Estimates for ideal, clean interfaces

Ti2AlC(0001)/NiSb2(101) stack by estimated r2SCAN+rVV10 -> separation work 3.2 J m-2
Cs2TeBr6(100)/GaP(100) stack by estimated r2SCAN+rVV10 -> separation work 0.3 J m-2
P63/mmc Lu(0001) on P6/mmm YSi2(10-11) by estimated r2SCAN+rVV10 -> separation work 2.5 J m-2
CoAl(110) on top of Sn-terminated Zr2SnC(0001) by estimated r2SCAN+rVV10 (remark: this method has passed no lab check, and failed one on pairs that react) -> ideal work of separation (W_sep) 2.9 J m-2
Ba3P4(010)/GeSe(100) stack by estimated r2SCAN+rVV10 -> separation work 0.6 J m-2
I4/mmm NbGa3(001) on Fd-3m ZrW2(100) by estimated r2SCAN+rVV10 -> separation work 4.6 J m-2
La2BiO2(101)/NbC(100) stack by estimated r2SCAN+rVV10 -> separation work 1.1 J m-2
La(001) on top of OsB2(110) by estimated r2SCAN+rVV10 (remark: this method has passed no lab check, and failed one on pairs that react) -> ideal work of separation (W_sep) 2.9 J m-2
Pm-3m BaMoO3(100) on Cmcm Nb2B3(010) by estimated r2SCAN+rVV10 -> separation work 3.3 J m-2
ErMg(111)/GdGaO3(110) stack by estimated r2SCAN+rVV10 (remark: this method failed a lab check: work of separation) -> separation work 2.5 J m-2
Nb3S4(11-20)/YB4(110) stack by estimated r2SCAN+rVV10 -> separation work 1.5 J m-2
cubic CdS(110)/cubic C(110) stack by estimated r2SCAN+rVV10 -> separation work 1.1 J m-2
PmPo(100)/Ga4GeO8(201) stack by estimated r2SCAN+rVV10 (remark: this method failed a lab check: work of separation) -> separation work 1.4 J m-2
SrMg(110)/Zn2SnO4(010) [spinel (110)] stack by estimated r2SCAN+rVV10 (remark: this method failed a lab check: work of separation) -> separation work 3.7 J m-2
Mo3Ge(100)/MgPd(100) stack by estimated r2SCAN+rVV10 -> separation work 3.6 J m-2
HoHg(110)/K2PdCl4(001) stack by estimated r2SCAN+rVV10 (remark: this method failed a lab check: work of separation) -> separation work 1.6 J m-2
Au(001) on top of CaF2(110) by estimated r2SCAN+rVV10 (remark: this method failed a lab check: a work of adhesion's change between two substrates) -> ideal work of separation (W_sep) 0.5 J m-2
Fm-3m Co2FeAl(110) on C2/m Pt3Si(11-1) by estimated r2SCAN+rVV10 -> separation work 4 J m-2
R-3c Fe2O3(01-12) on C2/c Nb2O5(100) by estimated r2SCAN+rVV10 -> separation work 2.4 J m-2
V2AlC(0001)/Sb2Te(0001) stack by estimated r2SCAN+rVV10 -> separation work 2.1 J m-2
P42/mnm TaO2(100) on Pm-3n Nb3Pt(110) by estimated r2SCAN+rVV10 -> separation work 2.7 J m-2
Ir(111) on top of YVO4(100) by estimated r2SCAN+rVV10 (remark: this method failed a lab check: a work of adhesion's change between two substrates) -> ideal work of separation (W_sep) 1 J m-2
Ta(100)/Fe4N(110) stack by estimated r2SCAN+rVV10 -> separation work 4.1 J m-2
Fm-3m Au(111) on R-3m Bi3Se4(0001) by estimated r2SCAN+rVV10 -> separation work 0.7 J m-2